Machine-learning estimates, not calculations

{"formula": "Si₃N₄ (10−10) (β-silicon nitride type)/Ir (001) interface", "xc": "ML-r²SCAN+rVV10", "remark": "this method failed its lab check", "work of separation [J/m²]": 2.94}